At the ML-HSE06 level, MnSr$_{16}$Ge$_{15}$O$_{48}$ (space group #225) shows a predicted band gap of 2.28 eV.

According to ML-HSE06, thallium indium uranium chloride (TlInUCl$_{6}$) (space group #163) has a predicted band gap of 2.74 eV.

According to ML-HSE06, Mg$_{2}$Ti$_{3}$Sb$_{4}$W$_{3}$O$_{20}$ (space group #4) has a predicted band gap of 1.46 eV.

At the ML-HSE06 level, lutetium zinc hafnium fluoride (LuZn$_{3}$Hf$_{3}$F$_{21}$) (space group #15) shows a predicted band gap of 8.28 eV.

According to ML-HSE06, nickel indium gallium bromide (NiInGaBr$_{6}$) (space group #11) has a predicted band gap of 2.96 eV.

At the ML-HSE06 level, AcZnPO (space group Cmcm) shows a predicted band gap of 1.14 eV.

At the ML-HSE06 level, rubidium tungsten arsenide (Rb$_{6}$WAs$_{4}$) (space group #186) shows a predicted band gap of 1.18 eV.

According to ML-HSE06, cesium thallium iodide (Cs$_{4}$TlI$_{5}$) (space group #79) has a predicted band gap of 4.32 eV.